Surrogate-model predictions (not simulated directly).

We ran ML-r2SCAN, without spin-orbit coupling, over all directions on Ag2HgS2Se2Si (space group Fmm2) and found that its average electron effective mass is 0.151 mₑ. We ran ML-r2SCAN+rVV10 on AuCl6Pa (space group P-1) and found that its average electron effective mass is 14.2 mₑ. When HfAuAl (space group F-43m) is calculated with ML-DFT-r2SCAN, the average electron effective mass is 0.43 mₑ. When AuCl5Cs2 (space group I4mm) is calculated with ML-r2SCAN+rVV10, the average electron effective mass is 3.6 mₑ. We ran ML-DFT-r2SCAN on Rb2TiSi3O9 (space group P63/m) and found that its average electron effective mass is 5.3 mₑ. We ran ML-DFT-r2SCAN on NaO3RbSe (space group P-3m1) and found that its average electron effective mass is 1.48 mₑ. We ran ML-r2SCAN+rVV10 on Na5H15B10IO2 (space group P-1) and found that its average electron effective mass is 0.72 mₑ. We ran ML-r2SCAN+rVV10 on KHoMgCdTe6 (space group P3m1) and found that its average electron effective mass is 0.44 mₑ.